Task: estimate the ML-r2SCAN+rVV10 result for Ba3SrMg4Se8 (space group P-1).
Answer: average electron effective mass 0.54 m_e

Q: What does ML-r2SCAN+rVV10 give for YAuSe₂ (space group Pbcm, #57)?
A: The average electron effective mass is 0.51 m_e.

Q: What does ML-r2SCAN+rVV10 give for C29H20CoN2O3P (space group C2)?
A: The average electron effective mass is 10.3 m_e.

Q: What does ML-r2SCAN+rVV10 give for Li₃Pb₂USe₆ (space group C2/m, #12)?
A: The average electron effective mass is 10.9 m_e.

Task: estimate the ML-r2SCAN+U result for Pb3Mn5P2O16 (space group P-3m1).
Answer: average electron effective mass 1.97 m_e

Task: estimate the ML-r2SCAN+rVV10 result for Y(NaCO2)3 (space group R-3c).
Answer: average electron effective mass 2.10 m_e

Q: What does ML-r²SCAN give for Cd₂OS (space group Cm, #8)?
A: The average electron effective mass is 0.128 m_e.

Task: estimate the ML-r2SCAN+U result for Fe₂Ge₂O₇ (space group Fd-3m, #227).
Answer: average electron effective mass 9.7 m_e

Task: estimate the ML-r²SCAN result for PrZnAsS (space group P4/nmm, #129).
Answer: average electron effective mass 0.231 m_e

Q: What does ML-r2SCAN+rVV10 give for C₁₄H₆CuN₇ (space group P-1, #2)?
A: The average electron effective mass is 6.5 m_e.

Q: What does ML-r²SCAN give for NaNb₂Ge₂AuO₁₀ (space group P-3, #147)?
A: The average electron effective mass is 1.50 m_e.

Q: What does ML-r²SCAN give for Sr₃AgBiO₆ (space group P6₃/mmc, #194)?
A: The average electron effective mass is 0.51 m_e.

Q: What does ML-r²SCAN give for PbWO₄ (space group I4₁/a, #88)?
A: The average electron effective mass is 1.55 m_e.

Task: estimate the ML-r2SCAN+rVV10 result for C₆H₁₄S₄ (space group Pnnm, #58).
Answer: average electron effective mass 1.74 m_e

Q: What does ML-r²SCAN give for Mg₄ZnS₅ (space group C2/m, #12)?
A: The average electron effective mass is 0.37 m_e.

Task: estimate the ML-r2SCAN+rVV10 result for Cs3NpSnSbTe6 (space group P21/m).
Answer: average electron effective mass 4.7 m_e